* CsMgTaO4 (cesium magnesium tantalum oxide) (I-4), (101) slab: ML-r²SCAN VBM depth below vacuum 5.39 eV
* BBaS3 (011) surface (P1): ML-r2SCAN+rVV10 VBM depth below vacuum 5.25 eV